These calculated values have been blurred a little, so none is exact.

Evaluating the segregation energy at the deepest site for Cu with Pb in solid solution (700 K) with approximate r2SCAN gives about -1.47 eV.
Modelling the Si(Ge)-Sb(Ge) complex in tetragonal GeO₂ with approximate r2SCAN, one finds that the binding energy (positive if they attract) (Sb_Ge(+1) + Si_Ge(0) → Sb_Ge–Si_Ge(+1)) is about -0.5 eV.
Result for lanthanum oxybromide/molybdenum diselenide bilayer, approximate r²SCAN+rVV10 with HSE06 band edges level, electron barrier from the lower sheet into the upper: 1.4 eV.
Within approximate HSE06, the transition level above valence band (+2/+1) for the Mg(Al)-F(O) complex in rhombohedral AlLaO₃ (R3̄c, No. 167) comes to about 0.25 eV.
Within the approximate HSE06 approximation, the segregation energy (from the interior of GaP) for the hydrogen interstitial defect at the interface formed by GaP on the (001) face of silicon (areal density 1.69 × 10¹⁴ cm⁻²) takes the value -0.3 eV.
If you need the binding energy (positive if they attract) (between neutral defects) for Ge on Zr's site next to Si on Zr's site in monoclinic ZrO2 (P21/c), approximate HSE06 gives about 0.41 eV.
Using approximate r²SCAN+rVV10 with HSE06 band edges, we find that the valence offset (film less substrate) for F-43m ZrCoBi(110) on Fm-3m Rb2S(110) is about 2.7 eV.
